ML-r²SCAN+rVV10 predicts that Ca3Pb9W4O24 in P-1 has a valence-band hole effective mass of 3.5 m_e. ML-r2SCAN meta-GGA gives a RuGa contact to Si(100), with N segregated at the interface an areal energy density of the interface of -0.21 J m-2. ML-r2SCAN meta-GGA gives amorphous Al30.9B6.5Mg3.3O59.3 (remark: a learned potential made the glass) an ε(0) of 7.8. ML-r2SCAN meta-GGA predicts that SrCdO2 in C2/m has a r2SCAN electronic dielectric constant of 4.17.